Calculated results with some random noise added

{"compound": "o-HfO2", "space_group": "Pca21, #29", "system": "substitutional titanium on the hafnium site adjacent to substitutional zirconium on the hafnium site (Ti_Hf–Zr_Hf)", "method": "approximate HSE06", "transition level ε(+2/+1) measured from the VBM [eV]": 0.45}